{"compound": "InAs–In0.375Al0.625As0.625Sb0.375 heterointerface, pseudomorphic on GaSb(001)", "method": "ML-HSE06 + spin-orbit coupling", "remark": "this method failed a lab check", "conduction-band offset (In0.375Al0.625As0.625Sb0.375 minus InAs) [eV]": 0.92}